# Properties predicted by machine learning for possibly hypothetical materials (not simulated directly)

When Pd8Sr [No. 139] is calculated with ML-r2SCAN, the bulk modulus B_0 is 138 GPa.